{"compound": "AlN(10-10) contacted by Ti2AlN", "method": "ML-r2SCAN with HSE06 band edges", "remark": "this method failed a lab check", "ΦBn [eV]": 2.66}
{"compound": "TiC on O-terminated diamond(111)", "method": "ML-r2SCAN with HSE06 band edges", "remark": "this method failed a lab check", "ΦBn [eV]": 3.64}